ML-r²SCAN+rVV10 predicts that an Os(0001)/Pt2Si(101) stack (remark: this method failed a lab check) has a work of interfacial separation per unit area of 3.48 J m-2.

ML-r²SCAN+rVV10 predicts that an Al(111)/Nb2C(01−12) stack (remark: this method failed a lab check) has a work of interfacial separation per unit area of 3.28 J m-2.

ML-r²SCAN+rVV10 gives a Co(0001)/TiN(110) stack (remark: this method failed a lab check) a work of interfacial separation per unit area of 3.44 J m-2.

ML-r²SCAN+rVV10 gives Hf(0001) on Ti-ended Ti3SiC2(0001) (312 MAX structure) (remark: this method failed a lab check) a work of interfacial separation per unit area of 4.22 J m-2.

ML-r²SCAN+rVV10 gives Zn(0001) on AlF3(01−12) (rhombohedral trifluoride structure) (remark: this method failed a lab check) a work of interfacial separation per unit area of 0.27 J m-2.

ML-r²SCAN+rVV10 gives an Os(0001)/LiAlO2(100) stack (remark: this method failed a lab check) a work of interfacial separation per unit area of 0.67 J m-2.

ML-r²SCAN+rVV10 predicts that an Au(111)/AlF3(01−12) stack (remark: this method failed a lab check) has a work of interfacial separation per unit area of 0.30 J m-2.

ML-r²SCAN+rVV10 gives a Fe(110)/LiNbO3(11−20) stack (remark: this method failed a lab check) a work of interfacial separation per unit area of 1.78 J m-2.

ML-r²SCAN+rVV10 gives a Pt(001)/CoSi(110) stack (remark: this method failed a lab check) a work of interfacial separation per unit area of 4.27 J m-2.

ML-r²SCAN+rVV10 gives a Pt(001)/BaWO4(101) stack (remark: this method failed a lab check) a work of interfacial separation per unit area of 0.72 J m-2.

ML-r²SCAN+rVV10 predicts that an Os(0001)/α-cristobalite-type SiO2(111) stack (remark: this method failed a lab check) has a work of interfacial separation per unit area of 0.80 J m-2.

ML-r²SCAN+rVV10 predicts that a Na(110)/MoO2(010) stack (remark: this method failed a lab check) has a work of interfacial separation per unit area of 1.45 J m-2.

ML-r²SCAN+rVV10 gives a Rh(001)/OsB2(110) stack (remark: this method failed a lab check) a work of interfacial separation per unit area of 4.89 J m-2.

ML-r²SCAN+rVV10 predicts that an Y(0001)/NbN(110) stack (remark: this method failed a lab check) has a work of interfacial separation per unit area of 3.63 J m-2.

ML-r²SCAN+rVV10 predicts that Pb(111) on SiO2(110) (rutile structure) (remark: this method failed a lab check) has a work of interfacial separation per unit area of 0.45 J m-2.

ML-r²SCAN+rVV10 gives a La(111)/TiC(001) stack (remark: this method failed a lab check) a work of interfacial separation per unit area of 2.39 J m-2.

ML-r²SCAN+rVV10 gives a Pd(111)/Mo5Si3(101) stack (remark: this method failed a lab check) a work of interfacial separation per unit area of 4.38 J m-2.

ML-r²SCAN+rVV10 gives a CuAu(101)/Li-ended LiAlO2(101) stack (remark: this method failed a lab check) a work of interfacial separation per unit area of 0.64 J m-2.

ML-r²SCAN+rVV10 gives an Al3Sc(111)/tetragonal zirconia-type HfO2(001) stack (remark: this method failed a lab check) a work of interfacial separation per unit area of 1.32 J m-2.

ML-r²SCAN+rVV10 gives a Co(0001)/Y2O3(110) stack (remark: this method failed a lab check) a work of interfacial separation per unit area of 1.39 J m-2.

ML-r²SCAN+rVV10 gives a Pt(111)/Sn-ended Ti2SnC(0001) stack (remark: this method failed a lab check) a work of interfacial separation per unit area of 3.37 J m-2.

ML-r²SCAN+rVV10 gives a Rh(111)/ZrN(001) stack (remark: this method failed a lab check) a work of interfacial separation per unit area of 3.84 J m-2.

ML-r²SCAN+rVV10 gives a Pt(001)/ZrN(001) stack (remark: this method failed a lab check) a work of interfacial separation per unit area of 4.08 J m-2.

ML-r²SCAN+rVV10 predicts that a Tl(0001)/Zr-ended Zr2SnC(0001) stack (remark: this method failed a lab check) has a work of interfacial separation per unit area of 2.38 J m-2.

ML-r²SCAN+rVV10 predicts that a Rh(001)/C-ended W2C(110) stack (remark: this method failed a lab check) has a work of interfacial separation per unit area of 4.30 J m-2.

ML-r²SCAN+rVV10 gives CuZn(110) on Hf-ended SrHfO3(101) (orthorhombic perovskite structure) (remark: this method failed a lab check) a work of interfacial separation per unit area of 1.16 J m-2.

ML-r²SCAN+rVV10 gives a Ni(111)/ZrC(001) stack (remark: this method failed a lab check) a work of interfacial separation per unit area of 3.15 J m-2.

ML-r²SCAN+rVV10 gives a CuAu(101)/corundum-type Al2O3(01−12) stack (remark: this method failed a lab check) a work of interfacial separation per unit area of 1.00 J m-2.

ML-r²SCAN+rVV10 predicts that a Zr(0001)/BeAl2O4(100) stack (remark: this method failed a lab check) has a work of interfacial separation per unit area of 2.25 J m-2.

ML-r²SCAN+rVV10 gives an AgMg(110)/Al2SiO5(001) stack (remark: this method failed a lab check) a work of interfacial separation per unit area of 1.21 J m-2.

ML-r²SCAN+rVV10 predicts that a Sr(111)/Si-ended Mo5Si3(110) stack (remark: this method failed a lab check) has a work of interfacial separation per unit area of 1.92 J m-2.

ML-r²SCAN+rVV10 gives a Tl(0001)/Si-ended W5Si3(110) stack (remark: this method failed a lab check) a work of interfacial separation per unit area of 1.20 J m-2.